Formula & Symmetry & Method & Remark & Lower limit of lattice thermal conductivity [W/mK] \\
\hline
HfTiSn2 & P4/mmm & ML-DFT (r2SCAN) & probably metallic, and in good metals electrons carry most of the heat & 0.623 \\
Zr2AgAl2 & P4/mbm & ML-DFT (r2SCAN) & probably metallic, and in good metals electrons carry most of the heat & 1.01 \\
ordered Cs3Zr2TlTe4.5Se1.5 & P-1 & ML-r2SCAN+rVV10 & - & 0.219 \\
EuMg4Al2Au2 & R-3m & ML-DFT (r2SCAN) & probably metallic, and in good metals electrons carry most of the heat & 0.639 \\
Sr2ZnIrO6 & P63/m & ML-DFT (r2SCAN) & - & 1.06 \\
Sc5CuTe8S & Pmmn & ML-r2SCAN+rVV10 & probably metallic, and in good metals electrons carry most of the heat & 0.480 \\
CuTaS3 & R-3 & ML-r2SCAN+rVV10 & - & 0.585 \\
Ca3Ni4C4N3 & I4/mmm & ML-DFT (r2SCAN) & probably metallic, and in good metals electrons carry most of the heat & 1.44 \\
CoCuNi8Pd10 & C2/m & ML-DFT (r2SCAN) & probably metallic, and in good metals electrons carry most of the heat & 1.04 \\
YLaPdIr & Amm2 & ML-DFT (r2SCAN) & probably metallic, and in good metals electrons carry most of the heat & 0.496 \\
Sr2ZnS3 & Pnma & ML-DFT (r2SCAN) & - & 0.704 \\
LiSn3 & Pm-3m & ML-DFT (r2SCAN) & probably metallic, and in good metals electrons carry most of the heat & 0.386 \\
Ce3Mg4Ta2Cd2N7 & C2 & ML-DFT (r2SCAN) & probably metallic, and in good metals electrons carry most of the heat & 0.96 \\
Ba2ScMg3Sb4 & P-4m2 & ML-DFT (r2SCAN) & probably metallic, and in good metals electrons carry most of the heat & 0.446 \\
Ba2SrB2Se4S2 & C2/c & ML-r2SCAN+rVV10 & - & 0.460 \\
TbAl4 & Imma & ML-DFT (r2SCAN) & probably metallic, and in good metals electrons carry most of the heat & 1.02 \\
Y3HfO7 & P21/m & ML-DFT (r2SCAN) & - & 1.32 \\
tin(IV) sulfite & Pa-3 & ML-DFT (r2SCAN) & - & 0.87 \\
La3Si2S7Cl3 & P21 & ML-DFT (r2SCAN) & - & 0.630 \\
NbPt4Ir & C2/m & ML-DFT (r2SCAN) & probably metallic, and in good metals electrons carry most of the heat & 0.85 \\
Pt2Pd2Au3 & C2/m & ML-DFT (r2SCAN) & probably metallic, and in good metals electrons carry most of the heat & 0.596 \\
GePbO2 & P2/c & ML-r2SCAN+U & - & 0.471 \\
TaVMoRu & P4mm & ML-DFT (r2SCAN) & probably metallic, and in good metals electrons carry most of the heat & 1.09 \\
La4Mg5ScNiW3 & P3m1 & ML-DFT (r2SCAN) & probably metallic, and in good metals electrons carry most of the heat & 0.516 \\